Predictions of a model fitted to DFT for materials that may not exist (not first-principles results)

According to ML-DFT-r2SCAN, Ti₃Co₄CaO₁₃ (P6₃, No. 173) has a hole mass of 10.7 m_e.